Estimates from a network trained on simulations for known or invented materials

Within ML-r2SCAN meta-GGA, cubic W4Ni2N (space group Fd-3m) is found to have a F_vib(1000 K) of -333 meV per atom.
Co3WGe3 (space group Cmcm) was studied in ML-r2SCAN meta-GGA, where its F_vib(1000 K) equals -360 meV per atom.
CoCrO2 (space group P63/mmc) was studied in ML-r2SCAN+U, where its F_vib(1000 K) equals -201 meV per atom.
monoclinic Ba3CuSb2O9 (space group C2/c) was studied in ML-r2SCAN+U, where its F_vib(1000 K) equals -281 meV per atom.